zinc-blende ZnTe(110) on an orthorhombic Bi<sub>2</sub>TeO<sub>6</sub>(110) substrate
functional: ML-r2SCAN+rVV10 with HSE06 band edges
valence offset (film less substrate): 2.3 eV